Estimated by a model fitted to DFT

estimated HSE06 gives a defect pair of a Mo-for-In substitution and an O-on-In antisite defect in bixbyite indium sesquioxide (remark: shallow levels aren't counted) a trap level E$_{t}$ − E$_{v}$ (2+/3+) of 1.19 eV.

ML-HSE06 predicts that a defect pair of an Al-for-Zr substitution and an I-for-O substitution in ordered Hf$_{0.5}$Zr$_{0.5}$O$_{2}$ in Pc, #7 (an ordered alloy) (remark: shallow levels aren't counted) has a trap level E$_{t}$ − E$_{v}$ (2-/0) of 5.16 eV.

ML-predicted HSE06 predicts that a defect pair of a Ni-for-Hf substitution and a S-for-O substitution in baddeleyite-type hafnium dioxide (remark: shallow levels aren't counted) has a trap level E$_{t}$ − E$_{v}$ (2+/4+) of 1.4 eV.

ML-predicted HSE06 predicts that P on Ga's site next to Te on O's site in beta-Ga2O3 in C2/m (remark: shallow levels aren't counted) has a trap level E$_{t}$ − E$_{v}$ (0/2+) of 3.46 eV.

ML-HSE06 gives a defect pair of a Lu-for-Ga substitution and a Mo-for-Ga substitution in wurtzite gallium mononitride in P6$_{3}$mc, #186 (remark: shallow levels aren't counted) a trap level E$_{t}$ − E$_{v}$ (+/2+) of 1.52 eV.

ML-HSE06 predicts that a defect pair of a Re-for-Al substitution and a Sc-for-Al substitution in 2H-aluminium nitride (remark: shallow levels aren't counted) has a trap level E$_{t}$ − E$_{v}$ (+/2+) of 2.12 eV.

surrogate HSE06 predicts that a defect pair of a Ge-for-Al substitution and Cr at an interstitial site in α-aluminium oxide (remark: shallow levels aren't counted) has a trap level E$_{t}$ − E$_{v}$ (0/+) of 4.97 eV.

ML-predicted HSE06 gives Ag on Si's site next to Ag on Si's site in diamond cubic Si in Fd-3m (remark: shallow levels aren't counted) a trap level E$_{t}$ − E$_{v}$ (0/+) of 0.08 eV.

estimated HSE06 predicts that a defect pair of a N-for-C substitution and an Y-for-C substitution in 4H-carborundum (remark: shallow levels aren't counted) has a trap level E$_{t}$ − E$_{v}$ (2+/3+) of 0.27 eV.

ML-predicted HSE06 gives Cd on Si's site next to a vacancy of Si in beta-Si3N4 in P63/m (remark: shallow levels aren't counted) a trap level E$_{t}$ − E$_{v}$ (-/0) of 1.43 eV.

ML-HSE06 gives a defect pair of a Si-for-Zr substitution and a Sn-for-Zr substitution in m-zirconium oxide (remark: shallow levels aren't counted) a trap level E$_{t}$ − E$_{v}$ (2-/0) of 4.02 eV.